Machine-learning estimates, not calculations

estimated r2SCAN+rVV10 run on Fm-3m Pt(100) on top of R32 Ni3S2(10-11) finished: W_sep = 2.88 J/m^2
estimated r2SCAN+rVV10 run on P21/c MoO2(010) on top of Cmc21 Ag2GeS3(100) (remark: this method failed a lab check: work of separation) finished: W_sep = 0.47 J/m^2